Estimates for ideal, clean interfaces

ScAuSn (110)/monoclinic Ga2O3 (100) interface by estimated r2SCAN+rVV10 → ideal work of separation 0.87 J m-2